Estimated by a model fitted to DFT

formula & theory & remark & ideal work of separation (W_sep) [J/m^2] \\
\hline
PbZrO3(011) covered by WN(0001) & ML-estimated r2SCAN+rVV10 & this method failed a lab check: work of separation & 2.27 \\
P4/nmm LaOCl(001) on C2/m AlNbO4(001) & ML-estimated r2SCAN+rVV10 & - & 0.31 \\